{"formula": "Lu2Zr4Ga3C3", "sg": "Cmcm", "xc": "ML-DFT-r2SCAN", "bulk modulus [GPa]": 124}